# A fitted model's guesses for known or invented materials (not first-principles results)

With ML-r²SCAN, quasi-harmonic to first order, we obtain for Rh7Ni2 (Cmcm) an α_V/3 at room temperature (r2SCAN) of 9.6 ppm/K.